Surrogate-model predictions

According to ML-estimated r2SCAN+rVV10, a film of NdAlO₃(101̄4) on CdZnTe₂(100) [zincblende (110)] has a work of separation of 0.7 J/m².
According to ML-estimated r2SCAN+rVV10, scheelite-type SrMoO₄(112) covered by Ir(111) (remark: this method failed a lab check: a work of adhesion's change between two substrates) has a work of separation of 0.8 J/m².
At the ML-estimated r2SCAN+rVV10 level, a film of BeTe(111)B on Na₂Se(111) shows a work of separation of 0.7 J/m².
According to ML-estimated r2SCAN+rVV10, a film of NbRh₃(110) on GdGaO₃(001) (remark: this method failed a lab check: work of separation) has a work of separation of 2.7 J/m².
According to ML-estimated r2SCAN+rVV10, a film of Pd₃Te₂(110) on NaCl(100) (remark: this method failed a lab check: work of separation) has a work of separation of 0.2 J/m².
At the ML-estimated r2SCAN+rVV10 level, a film of Pd(100) on AgTaF₆(001) (remark: this method failed a lab check: work of separation) shows a work of separation of 0.9 J/m².
At the ML-estimated r2SCAN+rVV10 level, a film of SrSn(010) on TiTe₂(0001) shows a work of separation of 1 J/m².
At the ML-estimated r2SCAN+rVV10 level, a film of CdP₂(010) on 4H SiC(112̄0) shows a work of separation of 1.3 J/m².
At the ML-estimated r2SCAN+rVV10 level, Im-3m W(110) on C2/c ZnSiO3(110) (remark: this method failed a lab check: work of separation) shows a work of separation of 2 J/m².
According to ML-estimated r2SCAN+rVV10, I4/mmm Pt2Si(100) on I-42d ZnCN2(110) (remark: this method failed a lab check: work of separation) has a work of separation of 0.7 J/m².
At the ML-estimated r2SCAN+rVV10 level, a film of HoRh(110) on TiO₂(110) [P4₂/mnm] (remark: this method failed a lab check: work of separation) shows a work of separation of 2.1 J/m².
At the ML-estimated r2SCAN+rVV10 level, a film of bcc W(110) on BeAl₂O₄(101) (remark: this method failed a lab check: work of separation) shows a work of separation of 2.1 J/m².
At the ML-estimated r2SCAN+rVV10 level, a film of TiPtGe(110) on MnF₂(100) shows a work of separation of 1.3 J/m².
According to ML-estimated r2SCAN+rVV10, a film of Yb(100) on Hf(0001) has a work of separation of 2.2 J/m².
According to ML-estimated r2SCAN+rVV10, Fm-3m TiC(100) on P4/mmm NbRu(101) has a work of separation of 3.9 J/m².
At the ML-estimated r2SCAN+rVV10 level, a film of Bi(011̄5) on Ba₂TiSi₂O₈(100) (remark: this method failed a lab check: work of separation) shows a work of separation of 0.4 J/m².
At the ML-estimated r2SCAN+rVV10 level, a film of ZnRh₂O₄(111) on InS(101) shows a work of separation of 2.1 J/m².
At the ML-estimated r2SCAN+rVV10 level, I4/mmm Pr2O2Te(101) on Cmcm CaSO4(001) shows a work of separation of 0.4 J/m².
At the ML-estimated r2SCAN+rVV10 level, a film of CdAs₂O₆(101̄0) on ferroelectric orthorhombic ZrO₂(110) shows a work of separation of 1.4 J/m².
According to ML-estimated r2SCAN+rVV10, a film of Ta₄AlC₃(0001) on SrPd₅(101̄0) has a work of separation of 4.7 J/m².
According to ML-estimated r2SCAN+rVV10, R32 Ni3Se2(10-11) on Fm-3m Co2MnSi(110) has a work of separation of 2 J/m².
At the ML-estimated r2SCAN+rVV10 level, P-6m2 TaN(11-20) on Im-3m Cs(111) shows a work of separation of 0.8 J/m².
According to ML-estimated r2SCAN+rVV10, a film of IrO₂(100) on ZnO(112̄0) (remark: this method failed a lab check: work of separation) has a work of separation of 1.9 J/m².
According to ML-estimated r2SCAN+rVV10, a film of HoHg(111) on Mg₄Nb₂O₉(0001) (remark: this method failed a lab check: work of separation) has a work of separation of 2.2 J/m².